## monoclinic B$_4$Ba$_2$O$_{11}$Sc$_2$ (C2/c, monoclinic), Sn atom occupying a Sc lattice site (SnSc), at the allowed chemical potentials that minimize its formation energy
ML-r²SCAN with HSE06 band edges results
remark: further charges may be stable
formation energy E$_f$ of the defect with charge 0 for a Fermi level at the top of the valence band: 1.42 eV